A fitted model's guesses for real and hypothetical materials (not first-principles results).

Crystal, Space group, System, Functional, Remark, Result
Ti8Co3Ag, P4/mmm, "neutral Co vacancy, Co-rich", ML-r²SCAN, -, formation energy E_f 1.92 eV
O8Si2TiZn2, C2/c, -, ML-HSE, -, estimated energy band gap 4.88 eV
"glassy silicon aluminum oxynitride (Al/(Si+Al) = 0.28, N/(N+O) = 0.1)", -, -, ML-r²SCAN with HSE06's shift, a learned potential made the glass; this method failed a lab check, estimated optical band gap (Tauc) 6.21 eV
As4BeSi2Zn, I-4, "Li-on-Zn substitution (LiZn), in the growth limit that most favours this defect", ML-r²SCAN with HSE06 band edges, further charges may be stable, formation energy with the Fermi level at midgap 0.23 eV
Mo17RhS36, Amm2, -, ML-HSE06+D3, -, estimated energy band gap 0.19 eV
Pt(111) in contact with W2B(101) (CuAl2 structure), -, -, ML-r²SCAN+rVV10, this method failed a lab check, separation work 5.24 J m-2
Au(001) in contact with Mo5Si3(101) (W5Si3 structure), -, -, ML-r²SCAN+rVV10, this method failed a lab check, separation work 3.05 J m-2
In2O8SbV, Amm2, -, ML-GW (G₀W₀@r²SCAN), -, estimated energy band gap 4.00 eV
BaMn3Cu2PO12, P-31m, -, ML-HSE, -, estimated energy band gap 2.49 eV
AgCa2CuLa2Te6, P1, -, ML-r²SCANh, -, static dielectric constant κ 15.5
HfNbTi4, P6/mmm, -, ML-r²SCAN, -, intrinsic resistivity at 300 K 63 μΩ cm
BeAl4Si4Sn3N12, Pna21, -, ML-r²SCAN+rVV10, -, estimated energy band gap 2.05 eV
NiAl(110) on ZrO2-ended BaZrO3(001) (cubic perovskite structure), -, -, ML-r²SCAN+rVV10 with HSE06 band edges, -, φBn 1.47 eV
Fm-3m PbS(100) on C2/c Ta2O5(111), -, -, ML-r²SCAN+rVV10, this method failed a lab check, ideal work of separation (W_sep) 0.64 J m-2
film of Pm-3m CsBr(100) on Fm-3m BaSe(100), -, -, ML-r²SCAN+rVV10 with HSE06 band edges, -, Ev(CsBr) - Ev(BaSe) -2.05 eV
As10Ca2La4Th3, P2_1/m, -, ML-r²SCAN+rVV10, -, Drude plasma energy ħΩ_p 1.86 eV
Ca2N3Zr2(0001), R-3m, -, ML-r²SCAN, -, surface energy per unit area 0.68 J m-2
Ca2TeI2, R-3m, -, ML-r²SCAN+rVV10, -, ΔEf -1.89 eV atom⁻¹
"Fm-3m LiCl(110) covered by Fm-3m BaO(100), fit 2", -, -, ML-r²SCAN+rVV10, this method failed a lab check, ideal work of separation (W_sep) 0.55 J m-2
arsenopyrite-type RhSb2, -, Si-on-Sb substitution (SiSb), ML-r²SCAN with HSE06 band edges, further charges may be stable, (0/1+) thermodynamic transition level above the valence band edge 0.04 eV
RuAl(110) in contact with K-ended KMgF3(001) (cubic perovskite structure), -, -, ML-r²SCAN+rVV10, this method failed a lab check, separation work 0.31 J m-2
Sr4Mn6TlGe3, R-3m, -, ML-GGA-PBEsol, -, intrinsic resistivity at 300 K 153 μΩ cm
AuCa2Cu, P2_1/m, -, ML-GGA-PBEsol, -, K0 48.3 GPa
Pm-3m Ni3Si(111) covered by Pnma Tl2BeF4(100), -, -, ML-r²SCAN+rVV10, this method failed a lab check, ideal work of separation (W_sep) 0.77 J m-2
crystalline Ag3Mo on amorphous Al2O3, -, -, ML-r²SCAN, a learned potential made the glass; this method failed a lab check, effective work function 4.29 eV
P-3m1 BaMg2As2(0001) on R-3 MgTiO3(01-12), -, -, ML-r²SCAN+rVV10, this method failed a lab check, ideal work of separation (W_sep) 1.10 J m-2
ML MoS2 supported on VS2, -, -, ML-r²SCAN+rVV10 with HSE06 band edges, this method failed a lab check, φBn 1.34 eV
Cl8Ga2Ni, C2/c, -, ML-r²SCAN+U+rVV10, -, electron effective mass 33 m_e
MgSc5, P4/mmm, -, ML-r²SCAN, -, rigidity modulus 32.5 GPa
amorphous Ta66Si34 oxide, -, -, ML-r²SCAN, a learned potential made the glass, formation energy per atom -2.92 eV atom⁻¹
glassy Ge0.21Si0.1Te0.69, -, -, ML-r²SCAN+D3, a learned potential made the glass, estimated energy gap excluding band tails 0.99 eV
Hg8Pb3, P-1, -, ML-r²SCAN, -, intrinsic resistivity at 300 K 67 μΩ cm